Approximate values: calculated results with some random noise added.

Based on approximate HSE06, the migration barrier in all three dimensions for Wᵢ migration in ordered zinc-blende GeSi (neutral) (remark: At the highest saddle the closed shell isn't the lowest electronic state; If the spin changes on the way, to 2 unpaired electrons, the barrier in r2SCAN could be as low as 2.16 eV; If the spin changes on the way, to 2 unpaired electrons, the barrier in HSE06 could be as low as 2.18 eV; If the spin changes on the way, to 4 unpaired electrons, the barrier in r2SCAN in the smaller cell could be as low as 2.20 eV) is estimated at about 2.8 eV.
Our approximate r2SCAN estimate of the migration energy along [0 0 1] for Liᵢ migration in α-quartz O₂Si (+1 charge state) is about 0.3 eV.
With exchange and correlation described by approximate r2SCAN, the migration barrier in all three dimensions for Coᵢ migration in cuprite Cu₂O (+1 charge state, unpaired electrons: 2) (remark: The search reached its limit of time before it had tried every likely hop, so a lower path is likelier than usual) is 0.78 eV.
Checked the approximate HSE06 migration energy for two-dimensional diffusion in the (0 0 1) plane for Zr migration by the interstitial mechanism in YOF (R-3m, rhombohedral, charge +2, unpaired electrons: 2) (remark: In r2SCAN the search met a form with two or more host atoms on other elements' sites, 4.4 eV under the path's top; If the spin changes on the way, to 0 unpaired electrons, the barrier in r2SCAN could be as low as 4.44 eV; If the spin changes on the way, to 0 unpaired electrons, the barrier in HSE06 could be as low as 4.43 eV) and got about 4.60 eV.
When Al migration by the vacancy mechanism in Rh (Fm-3m, fcc, on Rh's site, paired with a vacancy of Rh) is treated with approximate r2SCAN, the migration barrier in all three dimensions is about 1.4 eV.
In the approximate r2SCAN description of Ti migration by the vacancy mechanism in NiSi (Pnma, orthorhombic, on Ni's site, paired with a vacancy of Ni) (remark: The lowest form has the vacancy as far from the guest as the definition allows, so they may repel, and be kept together only by the definition), the migration energy along [0 1 0] is 1.9 eV.
Within approximate r2SCAN, the migration barrier in all three dimensions for vacancy-mediated tin diffusion on the zinc sublattice in zinc-blende TeZn (neutral) comes to about 1.3 eV.
Approximate r2SCAN migration energy for two-dimensional diffusion in the (0 0 1) plane for Mnᵢ migration in bulk 2H-S₂W (neutral, unpaired electrons: 3) (remark: In r2SCAN, at the highest saddle, 1.0 electrons are in levels that lie above the host's conduction edge or under 0.15 eV below it, so they may be the host's, and the defect may not hold this charge there): about 0.0 eV.
The migration energy for two-dimensional diffusion in the (0 0 1) plane obtained with approximate r2SCAN for vacancy-mediated palladium diffusion on the titanium sublattice in hcp Ti is about 0.38 eV.
Evaluating the migration barrier in all three dimensions for vacancy-mediated beryllium diffusion on the zinc sublattice in wurtzite OZn (-2 charge state) with approximate HSE06 gives about 1.47 eV.
Result for La migration by the interstitial mechanism in TiO2 (P42/mnm, rutile, charge +3) (remark: The r2SCAN search in the smaller supercell gave a path whose top lies 0.3 eV above this path's highest saddle in that same cell; r2SCAN's barrier changed by -0.38 eV from the smaller supercell to the larger, so it may not be converged in the cell's size; In r2SCAN a form with the displaced host atom further from the guest, or the host further rearranged, lies up to 0.7 eV below the lowest compact form), approximate HSE06 level, migration barrier in all three dimensions: 1.74 eV.
For reference, the approximate r2SCAN migration barrier in all three dimensions for vacancy-mediated nitrogen diffusion on the phosphorus sublattice in zinc-blende GaP (+1 charge state) (remark: At the lowest form or the saddle a carrier is only weakly bound, and spreads over much of the supercell) is about 2.9 eV.
Method: approximate HSE06; property: migration energy along [0 1 0]; structure: Liᵢ migration in θ-Al₂O₃ (+1 charge state); value: about 0.6 eV.
Here the migration barrier in all three dimensions for vacancy-mediated magnesium diffusion on the boron sublattice in zinc-blende BN (-4 charge state) (remark: The guest and the vacancy have formal charges of one sign, so they may repel, and be kept together only by the definition) is given by approximate r2SCAN as 3.2 eV.
When Wᵢ migration in ordered ferroelectric HfO₄Zr (+2 charge state) is treated with approximate r2SCAN, the migration energy along [0 0 1] is about 2.59 eV.
